Estimated by a model fitted to DFT

compound, theory, remark, work of separation [J/m²]
TiN(100)/Gd₂BiO₂(101), ML-estimated r2SCAN+rVV10, -, 1.2
LaBi(100)/AuSn(101̄1), ML-estimated r2SCAN+rVV10, -, 1.2
NaI(100)/PbSe(100), ML-estimated r2SCAN+rVV10, -, 0.5
Tc(101̄1)/Ti₆O(0001), ML-estimated r2SCAN+rVV10, -, 5.8
NiB(110)/CoB(110), ML-estimated r2SCAN+rVV10, -, 4.8
Ru(0001)/TiN(100), ML-estimated r2SCAN+rVV10, -, 2.7
Fm-3m Ir(110) on P6322 Ni3N(10-11), ML-estimated r2SCAN+rVV10, -, 5
PrCd(111)/Sr₂ZnN₂(001), ML-estimated r2SCAN+rVV10, this method failed a lab check: work of separation, 1.3